Properties predicted by machine learning for possibly hypothetical materials:

amorphous S0.46Ag0.29Ge0.14Si0.11 | ML-r²SCAN (remark: a learned potential made the glass) | static dielectric constant: 14.1
amorphous Ge39S42Te19 | ML-r2SCAN+rVV10 (remark: a learned potential made the glass) | density: 3.89 g/cm³